Estimates for ideal, clean interfaces

According to ML-estimated r2SCAN+rVV10, the kesterite-type Cu₂ZnSnS₄(100)/orthorhombic V₂MoO₈(010) interface has a work of separation of 0.49 J/m².
According to ML-estimated r2SCAN+rVV10, the cubic TiC(100)/trigonal Hf₂N₂S(0001) interface (remark: this method failed a lab check: work of separation) has a work of separation of 1.79 J/m².
According to ML-estimated r2SCAN+rVV10, the face-centered cubic Al(111)/orthorhombic Ag₂SO₄(001) interface (remark: this method failed a lab check: work of separation) has a work of separation of 1.59 J/m².
At the ML-estimated r2SCAN+rVV10 level, Pnma SrZrO3(010) on P-4m2 Ga2AsP(100) [zincblende (110)] shows a work of separation of 1.02 J/m².
According to ML-estimated r2SCAN+rVV10, the cubic Co₂MnGa(110)/cubic CdS(110) interface (remark: this method failed a lab check: work of separation) has a work of separation of 1.66 J/m².
According to ML-estimated r2SCAN+rVV10, the B1 KF(100)/cubic BaSe(100) interface has a work of separation of 0.3 J/m².
According to ML-estimated r2SCAN+rVV10, P63/mmc WB2(0001) on P42/mnm MnF2(100) (remark: this method failed a lab check: work of separation) has a work of separation of 1.84 J/m².
At the ML-estimated r2SCAN+rVV10 level, the orthorhombic Ni₂Si(101)/hexagonal YB₂(112̄0) interface shows a work of separation of 3.43 J/m².
At the ML-estimated r2SCAN+rVV10 level, the tetragonal MoSi₂(101)/orthorhombic Pd₇Se₄(110) interface shows a work of separation of 2.84 J/m².
At the ML-estimated r2SCAN+rVV10 level, a film of Co(0001) on WSi₂(110) (remark: this method has passed no lab check, and failed one on pairs that react) shows a work of separation of 4.25 J/m².
According to ML-estimated r2SCAN+rVV10, a film of Hf(0001) on MgO(110) (remark: this method failed a lab check: a work of adhesion's change between two substrates) has a work of separation of 2.3 J/m².
At the ML-estimated r2SCAN+rVV10 level, the bcc Cr(100)/orthorhombic SrSnO₃(010) interface (remark: this method failed a lab check: work of separation) shows a work of separation of 2.72 J/m².
According to ML-estimated r2SCAN+rVV10, the trigonal Ta₂C(101̄0)/CrSi2-type TaGe₂(101̄1) interface has a work of separation of 4.56 J/m².
According to ML-estimated r2SCAN+rVV10, the orthorhombic ZrGe₂(010)/CaCu5-type ThIr₅(101̄0) interface has a work of separation of 3.7 J/m².
According to ML-estimated r2SCAN+rVV10, the cubic PdCu₃(110)/tetragonal BaMoO₄(101) interface (remark: this method failed a lab check: work of separation) has a work of separation of 0.9 J/m².
At the ML-estimated r2SCAN+rVV10 level, Fm-3m Ag(111) on P63/mmc BaAgP(0001) (remark: this method failed a lab check: work of separation) shows a work of separation of 0.72 J/m².